Estimates for ideal, clean interfaces

P-3m1 PtS2(0001) on P-3m1 MgBe2N2(0001) was studied in ML-r2SCAN+rVV10, where its W_sep equals 0.38 J/m². Within ML-r2SCAN+rVV10, the CuPd(110)/Ti-terminated TiB2(0001) (aluminium diboride type) interface (remark: this method has passed no lab check, and failed one on pairs that react) is found to have a W_sep of 4.93 J/m². Within ML-r2SCAN+rVV10, CaCN2(01-12)/Ca2ZnN2(001) is found to have a W_sep of 0.87 J/m². HfS3(001)/Sr4As2O(001) was studied in ML-r2SCAN+rVV10, where its W_sep equals 0.57 J/m². Ir(111)/Mo5Ge3(101) was studied in ML-r2SCAN+rVV10, where its W_sep equals 4.88 J/m². Pmmn CuTe(001) on F-43m GaP(111)A was studied in ML-r2SCAN+rVV10 (remark: this method failed a lab check: work of separation), where its W_sep equals 0.37 J/m². Within ML-r2SCAN+rVV10, ScPO4(110)/LiCoO2(0001) is found to have a W_sep of 0.94 J/m². Co2MnGa(110)/YbSi2(10-11) was studied in ML-r2SCAN+rVV10, where its W_sep equals 2.97 J/m².